Machine-learning estimates, not calculations

When the nearest-neighbour configuration of the Be-on-Si substitution and the O monovacancy in alpha-quartz SiO2 is calculated with surrogate HSE06, the binding energy of the +1 complex is 4.19 eV.
We ran ML-predicted HSE06 on Se in place of one S atom beside Re substituting for W in bulk 2H-WS2 and found that its complex binding energy for total charge 0 is -0.06 eV.
We ran surrogate HSE06 on the Nb-on-Hf substitution directly beside a single Cr interstitial in monoclinic HfO2 and found that its pair binding energy (Nb_Hf(+1) + Cr_i(+1) → Nb_Hf–Cr_i(+2)) is -0.06 eV.
We ran estimated HSE06 on magnesium on the hafnium site paired with tin replacing a silicon atom in zircon-type HfSiO4 and found that its binding energy evaluated at the conduction band's bottom is -1.03 eV.
When Si on O's site next to Zn on Zr's site in HfZrO4 in Pc (an ordered alloy) is calculated with surrogate HSE06, the binding energy (positive if they attract) (Si_O(+2) + Zn_Zr(-2) → Si_O–Zn_Zr(0)) is 2.62 eV.
We ran estimated HSE06 on a complex of interstitial Cu and an extra, interstitial H atom in cubic BN and found that its association energy for Cu_i(+1) + H_i(+1) → Cu_i–H_i(+2) is -0.1 eV.
We ran ML-estimated HSE06 on Si substituting for Al paired with interstitial O in wurtzite AlN in P63mc and found that its complex binding energy with E_F at the valence band's top is -0.29 eV.
When Y on Ge's site next to interstitial vanadium (V, which isn't a vacancy) in alpha-quartz GeO2 in P3121 is calculated with ML-predicted hybrid DFT (HSE06), the binding energy (positive if they attract) (Fermi level at the conduction band's bottom) is 0.44 eV.
When a C atom occupying an O site paired with a Sb_Ti substitution in tetragonal SrTiO3 in I4/mcm is calculated with estimated HSE06, the binding energy (positive if they attract) (C_O(0) + Sb_Ti(+1) → C_O–Sb_Ti(+1)) is 0.33 eV.
When interstitial Cl next to interstitial H in diamond-cubic Ge in Fd-3m is calculated with ML-estimated HSE06, the binding energy (positive if they attract) (Cl_i(+1) + H_i(-1) → Cl_i–H_i(0)) is 1.39 eV.
We ran estimated HSE06 on Mn at an Al site next to Se at an O site in alpha-Al2O3 and found that its binding energy of the complex formed via Mn_Al(-2) + Se_O(0) → Mn_Al–Se_O(-2) is 0.7 eV.
We ran ML-predicted HSE06 on a complex of a P_N substitution and a C atom at an interstitial site in wurtzite GaN in P63mc and found that its fixed-charge binding energy (q = 0) is 0.42 eV.
When oxygen substituting for nitrogen paired with interstitial copper in sinoite (Si2N2O) is calculated with ML-predicted HSE06, the binding energy when E_F lies at mid-gap is 0.2 eV.
When B occupying one Be site and one P atom in place of a host Be atom on neighbouring sites in wurtzite BeO is calculated with ML-predicted HSE06, the complex binding energy for total charge +4 is -2.06 eV.
When La replacing an In atom next to an extra, interstitial F atom in zinc-blende InP is calculated with estimated HSE06, the pair binding energy for a Fermi level at mid-gap is 0.42 eV.
We ran ML-estimated DFT-HSE06 on S on Si's site next to vanadium (V, which isn't a vacancy) on C's site in 4H-SiC in P63mc and found that its binding energy E_b for S_Si^+2 + vanadium_C^+1 ⇌ (S_Si-vanadium_C)^+3 (positive = bound) is 0 eV.